Estimates from a network trained on simulations for materials that may not exist (not first-principles results):

Calculations on lanthanum hexaboride (111) on samarium(0001) with ML-r2SCAN+rVV10 (remark: this method failed a lab check) yield an ideal work of separation of 2.36 J m⁻². With ML-r2SCAN+rVV10, we obtain for CoGa(110) on cobalt(II,III) oxide (110) (remark: this method failed a lab check) an ideal work of separation of 2.02 J m⁻². With ML-r2SCAN+rVV10, we obtain for P2/c GdTaO4(010) on Pnma CaSnO3(100), fit 2 (remark: this method failed a lab check) an ideal work of separation of 1.61 J m⁻². With ML-r2SCAN+rVV10, we obtain for tetragonal yttrium disilicide (001) on RuGe(100) (remark: this method failed a lab check) an ideal work of separation of 3.20 J m⁻². With ML-r2SCAN+rVV10, we obtain for Pnma NiGe(011) on Fd-3m ZnRh2O4(111) (remark: this method failed a lab check) an ideal work of separation of 2.64 J m⁻². Calculations on PrHg(110) on YNiBi(110) with ML-r2SCAN+rVV10 (remark: this method failed a lab check) yield an ideal work of separation of 1.83 J m⁻². With ML-r2SCAN+rVV10, we obtain for magnesium iodide (01-11) on NiSi3P4(102) (remark: this method failed a lab check) an ideal work of separation of 0.36 J m⁻². With ML-r2SCAN+rVV10, we obtain for LaZn5(10-10) on magnesium germanium nitride (010) (remark: this method failed a lab check) an ideal work of separation of 2.18 J m⁻². Calculations on F-43m BeS(100) on P63/mcm Nb5N6(10-10) with ML-r2SCAN+rVV10 (remark: this method failed a lab check) yield an ideal work of separation of 2.62 J m⁻². With ML-r2SCAN+rVV10, we obtain for SrMg(110) on MgSe2(100) (remark: this method failed a lab check) an ideal work of separation of 2.69 J m⁻². Calculations on lanthanum monosulfide (100) on VFeSb(100) with ML-r2SCAN+rVV10 (remark: this method failed a lab check) yield an ideal work of separation of 1.84 J m⁻². With ML-r2SCAN+rVV10, we obtain for indium nitride (0001)A on Cu2HgSiTe4(001) (remark: this method failed a lab check) an ideal work of separation of 1.57 J m⁻². Calculations on bismuth telluride (0001) on molybdenum mononitride (10-10), coincidence cell 3 with ML-r2SCAN+rVV10 (remark: this method failed a lab check) yield an ideal work of separation of 0.89 J m⁻². With ML-r2SCAN+rVV10, we obtain for zinc ferrite (110) on orthorhombic barium titanate (010) (remark: this method failed a lab check) an ideal work of separation of 2.36 J m⁻². Calculations on I-42d CaGeN2(101) on P63/mmc Zr(10-10), fit 2 with ML-r2SCAN+rVV10 (remark: this method failed a lab check) yield an ideal work of separation of 3.61 J m⁻². Calculations on Sr3Ti2O7(001) on copper zinc germanium sulfide (110), coincidence cell 2 with ML-r2SCAN+rVV10 (remark: this method failed a lab check) yield an ideal work of separation of 0.65 J m⁻². With ML-r2SCAN+rVV10, we obtain for scandium monotelluride (10-10) on tantalum(110) (remark: this method failed a lab check) an ideal work of separation of 1.86 J m⁻². Calculations on SrGd2O4(100) on Ti3InN(100) with ML-r2SCAN+rVV10 (remark: this method failed a lab check) yield an ideal work of separation of 1.55 J m⁻². With ML-r2SCAN+rVV10, we obtain for SrGa4(112) on tellurium trioxide (0001) (remark: this method failed a lab check) an ideal work of separation of 4.59 J m⁻². Calculations on calcium tungstate (001) on chromium sulfide bromide (001) with ML-r2SCAN+rVV10 (remark: this method failed a lab check) yield an ideal work of separation of 0.24 J m⁻². Calculations on yttrium fluoride (101) on strontium titanate (100) with ML-r2SCAN+rVV10 (remark: this method failed a lab check) yield an ideal work of separation of 1.20 J m⁻². Calculations on NaTmS2(0001) on thulium oxyiodide (001) with ML-r2SCAN+rVV10 (remark: this method failed a lab check) yield an ideal work of separation of 0.25 J m⁻². With ML-r2SCAN+rVV10, we obtain for gold(111) on praseodymium oxyiodide (001) (remark: this method failed a lab check) an ideal work of separation of 0.39 J m⁻². With ML-r2SCAN+rVV10, we obtain for VTc(110) on vanadium nitride (100) (remark: this method failed a lab check) an ideal work of separation of 3.64 J m⁻². With ML-r2SCAN+rVV10, we obtain for niobium arsenide (001) on HfMo2(100) (remark: this method failed a lab check) an ideal work of separation of 4.72 J m⁻². Calculations on tetragonal hafnium oxide (100) on copper gallium diselenide (101) with ML-r2SCAN+rVV10 (remark: this method failed a lab check) yield an ideal work of separation of 0.89 J m⁻². With ML-r2SCAN+rVV10, we obtain for niobium pentoxide (100) on Ti2AlC(0001) (remark: this method failed a lab check) an ideal work of separation of 4.71 J m⁻². With ML-r2SCAN+rVV10, we obtain for Cmc21 Al4CO4(110) on Ccce AuSn4(001) (remark: this method failed a lab check) an ideal work of separation of 0.81 J m⁻². Calculations on Pnma Co2Si(101) on P63mc AlN(10-10) with ML-r2SCAN+rVV10 (remark: this method failed a lab check) yield an ideal work of separation of 2.58 J m⁻². Calculations on LaCuO3(10-14) on Zr3GeO8(101) with ML-r2SCAN+rVV10 (remark: this method failed a lab check) yield an ideal work of separation of 1.99 J m⁻². Calculations on Ca2Ga2O5(010) on Si2CN4(100) with ML-r2SCAN+rVV10 (remark: this method failed a lab check) yield an ideal work of separation of 2.01 J m⁻². Calculations on titanium carbide (100) on tetragonal zirconia(100), coincidence cell 3 with ML-r2SCAN+rVV10 (remark: this method failed a lab check) yield an ideal work of separation of 1.31 J m⁻².